ML-r²SCAN+rVV10 with HSE06 band edges gives Ag(001) deposited on Si2N2O(010) an electron barrier of 4.24 eV.

ML-HSE06 + SOC predicts that the In0.5625Al0.25Ga0.1875As0.25P0.75/In0.5Ga0.5As0.1875P0.8125 heterojunction on a (001) InAs0.0625P0.9375 substrate (remark: this method failed a lab check) has an electron barrier from the first layer into the second of -0.15 eV.

ML-r²SCAN predicts that GaIrSe3 (R3m) has an electronic permittivity of 10.9.

ML-r²SCAN with HSE06 band edges predicts that ScPd2Ga on N-terminated diamond(111) (remark: this method failed a lab check) has an electron barrier of 0.60 eV.